Formula; Symmetry; Method; Intrinsic resistivity at 300 K [uOhm cm]
trigonal Ag1 Hf1 S6 Ti2; P-31m; ML-DFT-r2SCAN; 122